Estimates, from a fitted model

Columns: ML-estimated bulk modulus [GPa]; ML-estimated formation enthalpy [eV/at.]; ML-estimated θ_D [kelvin]; ML-estimated thermal conductivity [W/(m K)]; ML-estimated thermal expansion coefficient α [ppm/°C]
Al1 F1 Se1 43 -2.19 322 4.8 12.4
Lu1 O3 S1 100 -2.63 330 3.7 11.9
intermetallic LaRh4 160 -0.36 264 18 8.9
CaTiCO5 90 -2.73 529 2.8 11.2
Ni0.4Zn0.6 130 -0.25 381 79 15.6
Ba1 Ho2 Ir1 O8 V1 130 -2.87 347 1.9 7.2
Mn2.35Sn1.65 (space group P63/mmc) 63 -0.09 302 6.0 17.6
Mg3 O7 Pt1 Ti1 Zn1 160 -2.53 518 2.5 10.5
intermetallic CaAl8Cu4 (space group #139) 100 -0.25 488 44 16.1
B1 Bi1 90 0.45 286 80 5.5
Ba2Mg2CoH10 39 -0.46 377 2.2 17.1
H3 Nd1 O6 Pr2 100 -2.79 368 1.9 12.8
Sc6Co5P2O19 160 -2.84 547 3.5 8.3
sodium indium chromium oxide (NaInCr4O8) 180 -2.28 519 5.2 8.5
SrMg2Ge2 47 -0.50 344 6.3 16.8
Br1 Nb1 O5 Se1 Sr1 44 -2.24 280 1.3 16.6
Tb2Tm2Mg2Mo12S23 100 -1.20 336 2.4 9.5
B1 O4 V1 (space group #82) 29 -2.41 447 10 15.0
Ta0.27BW0.73 340 -0.52 548 40 5.9
Cl6 O1 Se2 9 -0.51 145 0.8 33.6
lanthanum gallium selenide (La4Ga2Se9) (space group #14) 58 -1.77 236 1.0 13.2
B0.44Ce0.04Gd0.96Pd3 150 -0.80 251 17 12.0
K6Re3SnBr20 13 -1.16 123 0.48 34.1
intermetallic Sn5Rh6 150 -0.51 302 11 11.0